Surrogate-model predictions

At the ML-predicted r²SCAN+rVV10 level, Pnma Ru2Si(001) on Fm-3m NbC(100) shows a work of separation W_sep of 2.97 J/m².
According to ML-predicted r²SCAN+rVV10, Mo2GaC(0001) [P6_3/mmc] covered by Au(110) [Fm-3m] has a work of separation W_sep of 3.57 J/m².
At the ML-predicted r²SCAN+rVV10 level, Pa-3 PdAs2(111) on P6222 TaGe2(0001) shows a work of separation W_sep of 2.53 J/m².
According to ML-predicted r²SCAN+rVV10, Fm-3m Pt(111) on Pmn21 Cu2MgSiS4(010) (remark: this method failed a lab check: work of separation) has a work of separation W_sep of 1.36 J/m².
At the ML-predicted r²SCAN+rVV10 level, RbBr(100) [Fm-3m] covered by Ac2O3(0001) [P-3m1] shows a work of separation W_sep of 0.38 J/m².
According to ML-predicted r²SCAN+rVV10, YSi2(11-20) [P6/mmm] covered by PdHg(101) [P4/mmm] has a work of separation W_sep of 1.97 J/m².
At the ML-predicted r²SCAN+rVV10 level, the YAlO3(010)–Li(110) interface (remark: this method failed a lab check: a work of adhesion's change between two substrates) shows a work of separation W_sep of 2.96 J/m².
At the ML-predicted r²SCAN+rVV10 level, P6/mmm SrAg5(0001) on P-3m1 ZrS2(0001) (remark: this method failed a lab check: work of separation) shows a work of separation W_sep of 1.09 J/m².
At the ML-predicted r²SCAN+rVV10 level, YbIn(110) [Pm-3m] covered by Cu2SnTe3(010) [Imm2] shows a work of separation W_sep of 1.29 J/m².
At the ML-predicted r²SCAN+rVV10 level, P63/mcm Ti5Si3(10-11) on Fm-3m ZrB12(110) shows a work of separation W_sep of 4.7 J/m².
According to ML-predicted r²SCAN+rVV10, NbPd3(112) [I4/mmm] covered by In(101) [I4/mmm] has a work of separation W_sep of 2.57 J/m².
At the ML-predicted r²SCAN+rVV10 level, Ti3AlC2(0001) [P6_3/mmc] covered by Pt(111) [Fm-3m] shows a work of separation W_sep of 5.98 J/m².
According to ML-predicted r²SCAN+rVV10, ZnGa2Te4(100) [I-4] covered by FeSe2(101) [Pnnm] has a work of separation W_sep of 0.49 J/m².
According to ML-predicted r²SCAN+rVV10, NbIr(101) [P4/mmm] covered by NbSb2(10-1) [C2/m] has a work of separation W_sep of 2.57 J/m².
At the ML-predicted r²SCAN+rVV10 level, Li2ZrF6(10-10) [P-31m] covered by Na2PtO2(001) [Immm] shows a work of separation W_sep of 0.68 J/m².
According to ML-predicted r²SCAN+rVV10, R-3m CuRhO2(01-12) on Fm-3m Rb2O(100) has a work of separation W_sep of 0.58 J/m².
According to ML-predicted r²SCAN+rVV10, Pnma YF3(111) on Immm RbO(011) has a work of separation W_sep of 0.68 J/m².
According to ML-predicted r²SCAN+rVV10, BaTiO3(100) [P4mm] covered by Ni3Se2(10-11) [R32] (remark: this method failed a lab check: work of separation) has a work of separation W_sep of 0.56 J/m².
At the ML-predicted r²SCAN+rVV10 level, P6/mmm TaB2(10-12) on Pm-3m RuAl(110) shows a work of separation W_sep of 4.32 J/m².
According to ML-predicted r²SCAN+rVV10, FePt(100) [P4/mmm] covered by V2AlC(0001) [P6_3/mmc] has a work of separation W_sep of 5.22 J/m².
According to ML-predicted r²SCAN+rVV10, the MoN(10−11)–Sn(100) interface (remark: this method has passed no lab check, and failed one on pairs that react) has a work of separation W_sep of 1.95 J/m².
At the ML-predicted r²SCAN+rVV10 level, Im-3m Nb(110) on Fm-3m Na2O(110) (remark: this method failed a lab check: work of separation) shows a work of separation W_sep of 1.77 J/m².
According to ML-predicted r²SCAN+rVV10, Fd-3m PrMg2(110) on Cmcm DyCl3(001) (remark: this method failed a lab check: work of separation) has a work of separation W_sep of 1.19 J/m².
According to ML-predicted r²SCAN+rVV10, OsP2(101) [Pnnm] covered by CaCd2As2(10-11) [P-3m1] has a work of separation W_sep of 1.03 J/m².